Properties predicted by machine learning for materials that may not exist (not simulated directly)

triclinic Sn$_{2}$F$_{3}$CPO$_{3}$Cl$_{2}$ (P-1) by ML-r²SCAN+rVV10 => phonon contribution to the Helmholtz free energy (T = 100 K) 65.2 meV atom⁻¹
monoclinic Hf$_{2}$ZrSe$_{6}$ (C2/m) by ML-r²SCAN+rVV10 => phonon contribution to the Helmholtz free energy (T = 100 K) 20.5 meV atom⁻¹
tetragonal Cd$_{3}$BeTe$_{4}$ (I-42m) by ML-r2SCAN meta-GGA => phonon contribution to the Helmholtz free energy (T = 100 K) 17.2 meV atom⁻¹
monoclinic CaPr$_{2}$Sc$_{2}$O$_{7}$ (Cm) by ML-r2SCAN meta-GGA => phonon contribution to the Helmholtz free energy (T = 100 K) 56.5 meV atom⁻¹
monoclinic CsTi$_{2}$Br$_{7}$ (P2$_{1}$/m) by ML-r²SCAN+U+rVV10 => phonon contribution to the Helmholtz free energy (T = 100 K) 13.4 meV atom⁻¹
olivine-type NaLuSiO$_{4}$ by ML-r2SCAN meta-GGA => phonon contribution to the Helmholtz free energy (T = 100 K) 74.5 meV atom⁻¹
monoclinic K$_{2}$MoO$_{3}$Se (C2/m) by ML-r2SCAN meta-GGA => phonon contribution to the Helmholtz free energy (T = 100 K) 42.5 meV atom⁻¹
Sr9Gd4Ir3O24 (Pbam) by ML-r2SCAN meta-GGA => phonon contribution to the Helmholtz free energy (T = 100 K) 51.1 meV atom⁻¹